Output of a DFT surrogate for possibly hypothetical materials:

ML-DFT (r2SCAN) run on Rh₅VAl₆ [Immm] finished: K/G = 1.81
ML-DFT (r2SCAN) run on Al4In3Pt2Rh2 [Cmmm] finished: spectral width of the hyperbolic regime = 0.000 eV
ML-hybrid DFT (HSE06) run on RbNa₃Pa₄S₁₂ [R3m] finished: estimated Eg (with SOC) = 2.12 eV
ML-DFT (r2SCAN) run on Be₃Ga₉Co₈Ir₄ [P4/mmm] finished: min. plasma freq. = 2.40 eV